# Surrogate-model predictions for materials that may not exist (not simulated directly)

BiSiO2 in #194 by ML-hybrid DFT (HSE06) -> formation energy from the elements -1.84 eV per atom
SrTh3(0001) surface in #194 by ML-DFT (r2SCAN) -> surface energy γ 0.69 J/m^2